Rough figures, taken from calculations and perturbed at random

Calculations on vacancy-mediated N_Se (V_Se partner) in charge state -1 in bulk 2H-WSe2 with approximate r2SCAN yield a hopping barrier for long-range diffusion (within the (0 0 1) plane) of 2.52 eV. With approximate r2SCAN, we obtain for substitutional Te on the Si sublattice diffusing with a Si vacancy in the 0 charge state in silicon (unpaired electrons: 2) (remark: If the spin changes on the way, to 0 unpaired electrons, the barrier in r2SCAN could be as low as 1.95 eV; If the spin changes on the way, to 0 unpaired electrons, the barrier in HSE06 could be as low as 1.97 eV) a kinetic barrier to long-range diffusion (in all three dimensions) of 2.41 eV. Calculations on Zn substituting Ta and migrating via a Ta vacancy in rock-salt TaC with approximate r2SCAN (remark: The lowest form has the vacancy as far from the guest as the definition allows, so they may repel, and be kept together only by the definition) yield a migration energy (in all three dimensions) of 5.08 eV. With approximate r2SCAN, we obtain for Pd in interstitial configuration with charge 0 in zinc-blende InP a migration enthalpy (in all three dimensions) of 0.08 eV. With approximate r2SCAN, we obtain for interstitial Ag atoms [+1] in SiC (3C) an energy barrier for diffusion (excluding formation) (in all three dimensions) of 1.06 eV. With approximate HSE06, we obtain for the interstitial Fe atom in charge state +2 in wurtzite ZnO (unpaired electrons: 4) a migration barrier (within the (0 0 1) plane) of 0.48 eV.